Estimated by a model fitted to DFT

Sc(0001) coating on Sr-terminated SrZrO3(101) (orthorhombic perovskite type) by ML-r²SCAN+rVV10 (remark: this method failed a lab check: a work of adhesion's change between two substrates) -> work of separation (WoS) 1.45 J/m²